These calculated values have been blurred a little, so none is exact

Calculations on a complex of Zr on the Hf site and a Hf monovacancy in HfO$_{2}$ (#29) with approximate HSE06 (remark: Zr_Hf–v_Hf(0) has rearranged away from the named sites; the host may rearrange around Zr_Hf–v_Hf(0); the host may rearrange around Zr_Hf–v_Hf(-1); Zr_Hf–v_Hf can rearrange into a lower defect) yield an acceptor ionization energy (0/-) of 1.31 eV.